At the ML-r2SCAN+rVV10 level, Sr2Si3PPtAu3 in Cmc21 shows a sunlight absorbed by an opaque piece of 46.2 %.
At the ML-r2SCAN level, Li7Ce7CdTcF41 in C2/c shows a distance to the next valence band of its spin of 0.005 eV.
According to ML-r2SCAN, Y3MoO6 (yttrium molybdenum oxide) in P-3c1 has a magnetisation of 0.002 T.
At the ML-r2SCAN level, the (010) surface plane of Mg3Ta2O8 (magnesium tantalum oxide) in Cmce shows an estimated gap at face of 4.30 eV.
According to ML-r2SCAN, Be2Bi in P-62m has an isochoric specific heat at 298 K of 0.280 J/(g K).
According to ML-r2SCAN, La4SiGeO10 in Pnma has an ionic permittivity of 14.5.
According to ML-r2SCAN, Al2Fe3Sn6Pt21 in P-3m1 has a width of hyperbolic range of 0.000 eV.
At the ML-r2SCAN+rVV10 level, body-centered tetragonal In(001) on cubic Li2Se(110) shows a shortest distance across of 2.89 Å.